These calculated values have been blurred a little, so none is exact

The aluminum–yttrium complex (Al_Hf–Y_Hf) in ferroelectric orthorhombic HfO2 was studied in approximate hybrid DFT (HSE06), where its binding energy (positive if they attract) (between neutral defects) equals 1.64 eV.